Surrogate-model predictions

Formula	Method	Remark	Work of separation [J/m²]
Ce(111) on B-ended TiB2(0001) (aluminium diboride structure)	ML-predicted r2SCAN+rVV10	this method has passed no lab check, and failed one on pairs that react	4.98
P63/mmc AuSn(0001) on Ccce AuSn4(001)	ML-predicted r2SCAN+rVV10	-	1.57
I4/mmm MoSi2(001) on I41/amd ThSiO4(100)	ML-predicted r2SCAN+rVV10	this method failed a lab check: work of separation	1.63
P4/mbm YB4(001) on I4/mcm Fe2B(001)	ML-predicted r2SCAN+rVV10	-	4.64
P-3m1 Hf2N2S(0001) on R-3m RbNdO2(0001)	ML-predicted r2SCAN+rVV10	-	0.45
monoclinic LaTaO4 (100)/tetragonal Si3Ge (112) [diamond structure (110)] junction	ML-predicted r2SCAN+rVV10	-	1.16
CuPd (110)/B-ended MgB2 (10−14)	ML-predicted r2SCAN+rVV10	this method has passed no lab check, and failed one on pairs that react	2.94
Pnma Pt2Ge3(100) on P63mc GaN(10-10)	ML-predicted r2SCAN+rVV10	this method failed a lab check: work of separation	1.94
rhombohedral Ba2NF (0001)/tetragonal Th2N2Te (101) junction	ML-predicted r2SCAN+rVV10	-	0.75
chalcopyrite ZnSnSb2 (101)/orthorhombic TlF3 (010) junction	ML-predicted r2SCAN+rVV10	-	1.45
hexagonal BaAg5 (10-10)/hexagonal InN (10-10) junction	ML-predicted r2SCAN+rVV10	this method failed a lab check: work of separation	2.03
B2 YAg (110)/HfO2 (010) [Pbca] junction	ML-predicted r2SCAN+rVV10	this method failed a lab check: work of separation	1.83
cubic Ni3Ge (100)/orthorhombic Ba2ZnSb2 (010) junction	ML-predicted r2SCAN+rVV10	this method failed a lab check: work of separation	2.08
Cr (110)/PbWO4 (001)	ML-predicted r2SCAN+rVV10	this method failed a lab check: a work of adhesion's change between two substrates	1.73
I-42m Cu2CdSnTe4(001) on P63mc BeO(10-10)	ML-predicted r2SCAN+rVV10	-	0.45
rhombohedral Ni3S2 (10-11)/bcc Nb (100) junction	ML-predicted r2SCAN+rVV10	-	3.53
P4/mmm TaRu(101) on P42/mnm RuO2(110)	ML-predicted r2SCAN+rVV10	-	4.65
I41md NbP(101) on Cmcm ScGe2(021)	ML-predicted r2SCAN+rVV10	-	2.6
rhombohedral Ni3C (01-12)/orthorhombic Ag2SO4 (001) junction	ML-predicted r2SCAN+rVV10	this method failed a lab check: work of separation	1.72
monoclinic HfTe3 (001)/orthorhombic Ba2ZnAs2 (010) junction	ML-predicted r2SCAN+rVV10	this method failed a lab check: work of separation	0.62
Pb (111)/Ga-ended Ti2GaC (0001)	ML-predicted r2SCAN+rVV10	this method has passed no lab check, and failed one on pairs that react	1.29
cubic CoAl (110)/cubic GaAs (110) junction	ML-predicted r2SCAN+rVV10	this method failed a lab check: work of separation	1.93
hexagonal Mg (0001)/cubic Laves phase YPt2 (111) junction	ML-predicted r2SCAN+rVV10	-	3
Nb (110)/Ti5Si3 (10−10)	ML-predicted r2SCAN+rVV10	this method has passed no lab check, and failed one on pairs that react	4.13
rhombohedral PdCoO2 (0001)/bcc K (111) junction	ML-predicted r2SCAN+rVV10	-	2.85
hexagonal Hf (0001)/cubic AlAs (110) junction	ML-predicted r2SCAN+rVV10	this method failed a lab check: work of separation	2.53
P21/m HfTe3(001) on I4/mmm Bi2O2Se(103)	ML-predicted r2SCAN+rVV10	this method failed a lab check: work of separation	0.4
tetragonal Ba2OTe (001)/tetragonal AgYTe2 (001) junction	ML-predicted r2SCAN+rVV10	-	0.51
monoclinic Nb2Se (001)/tetragonal BaAl2Te4 (100) junction	ML-predicted r2SCAN+rVV10	this method failed a lab check: work of separation	0.37
Ce(111) on MoB2(10−14) (rhombohedral MoB2 structure)	ML-predicted r2SCAN+rVV10	this method has passed no lab check, and failed one on pairs that react	3.51
orthorhombic AuSn4 (110)/hexagonal C (0001) junction	ML-predicted r2SCAN+rVV10	-	0.32
bcc Mo (100)/hexagonal Hf5Ge3 (10-10) junction	ML-predicted r2SCAN+rVV10	-	4.86